Predictions of a model fitted to DFT (not calculations)

[ML-DFT-HSE06] Ba5SnTe6 [No. 12], In_Sn (remark: further charges may be stable): trap level E_t − E_v (0/1+) = 0.93 eV
[ML-DFT-r2SCAN] a-ZrO2 with a largely disordered TaY metal gate, with 7 O/nm² at the interface (remark: a learned potential made the glass; this method failed a lab check): EWF = 3.47 eV
[ML-r2SCAN with HSE06 band edges] Ni7Hf(BO3)6 [No. 148], C_O (remark: further charges may be stable): trap level E_t − E_v (1−/0) = 2.44 eV
[ML-r2SCAN+rVV10] AgMg2ScO4 [No. 5]: estimated bandgap = 2.16 eV
[ML-DFT-r2SCAN] a-SiO2 with a TiZn metal gate (remark: a learned potential made the glass): unrelaxed work of adhesion = 1.09 J/m²
[ML-r2SCAN+rVV10] amorphous Ga37Zn35In28 oxide (remark: a learned potential made the glass): modulus of elasticity = 102 GPa
[ML-DFT-r2SCAN] Ag8InCd16Ga7S32 (100) [No. 8]: surface energy = 0.47 J/m²
[ML-DFT-r2SCAN] ZrO2 [Pbca], (100) surface: surface energy = 1.52 J/m²
[ML-DFT-r2SCAN] LiAuO2 [No. 12], temperature: 300: directionally averaged lattice thermal conductivity κ_l at 300 K for a monoisotopic composition (Peierls–Boltzmann equation, r2SCAN) = 7.5 W/(m K)
[ML-r2SCAN+rVV10] a-Ge0.17Te0.79Se0.04 (remark: a learned potential made the glass): modulus of elasticity = 18.9 GPa
[ML-DFT-r2SCAN] Mg4V2In5Co5Pd [Immm]: shear modulus of elasticity = 48.4 GPa
[ML-r2SCAN+rVV10] Li12La2Sb3As3 [P-4m2] (remark: without LO-TO splitting): top zone-centre optical mode = 429 cm⁻¹
[ML-HSE06+SOC] In0.5625Al0.4375As0.75Sb0.25/In0.25Ga0.75P0.375Sb0.625 heterojunction on a (110) InAs0.4375P0.5625 substrate (remark: this method failed a lab check): E_v(first layer) - E_v(second layer) = -0.34 eV
[an ML model of a dielectric-dependent hybrid+SOC] Ba0.5Pb0.5ZrO3/PbHfO3 on SrZr0.75Ti0.25O3(001) (remark: this method failed a lab check): E_c(second layer) - E_c(first layer) = -0.64 eV
[ML-r2SCAN+rVV10 with HSE06 band edges] W5Si3(110) (I4/mcm) on a MoS2(0001) (R3m) substrate (remark: this method failed a lab check): Φ_Bn = 0.58 eV
[ML-r2SCAN+U] BaCr3FeMoO12 [I4/mmm]: shear modulus of elasticity = 57 GPa
[ML-DFT-PBEsol] Sc4PdPt2 [Pc]: K_0 = 113 GPa
[ML-DFT-r2SCAN] AlSi6 [No. 51], neutral Va_Al, Al-rich: formation enthalpy = 2.00 eV
[ML-DFT-HSE06] Y2SnTe [No. 123]: estimated bandgap = 0.00 eV
[ML-DFT-r2SCAN] TiGe [No. 62], Ti–Ge exchange defect, charge: 0: energy cost of swapping two nearby atoms = 3.82 eV
[ML-HSEsol] Mn2Zn2TeSe3 [No. 5]: high-frequency relative permittivity = 6.14
[an ML model of the study of adsorption in HSE06+D4 (starting from r2SCAN's structures)] Pd3Sc2S6 (001) [No. 12]: H adsorption energy (HSE06+D4) = -0.03 eV
[ML-r2SCAN+rVV10] amorphous Si16Ge32S46Te6 (remark: a learned potential made the glass): modulus of elasticity = 25.2 GPa
[ML-r2SCAN+rVV10] amorphous Ni60Ir34Ti6 at 1.739 g/cm³ (remark: a learned potential made the glass): modulus of elasticity = 137 GPa
[ML-DFT-r2SCAN] Lu2MoAs2Pb3O14 [P-1]: electronic contribution to the dielectric constant from r2SCAN = 4.65
[ML-DFT-r2SCAN] SrSb4S7 (010) [No. 31], from the bulk band edges: ionization energy = 5.69 eV
[ML-DFT-r2SCAN] TaAs2 [No. 141]: room-temperature resistivity = 39.4 uOhm cm
[ML-DFT-r2SCAN] Sc3Ag3Ga8 [No. 71]: heat of formation = -0.38 eV per atom
[ML-r2SCAN with HSE06 band edges] H-terminated diamond(001) covered by InBi (remark: this method failed a lab check): Φ_Bn = 4.91 eV
[ML-DFT-r2SCAN] Ca3Zn52Pd [No. 216]: heat of formation = -0.15 eV per atom
[ML-r2SCAN+rVV10] amorphous Si66Ge15Al12Mg7 oxide (remark: a learned potential made the glass): E_form = -2.78 eV per atom
[ML-r2SCAN+rVV10 with HSE06 band edges] Be(10-10) (P63/mmc) on a GaPO4(0001) (P3121) substrate (remark: this method failed a lab check): Φ_Bn = 1.67 eV